# Surrogate-model predictions (not simulated directly)

ML-r²SCAN gives Rb3Eu(PO4)2 in P2_1/m (T = 300 K) a lattice thermal conductivity without isotope scattering of 1.07 W m⁻¹ K⁻¹.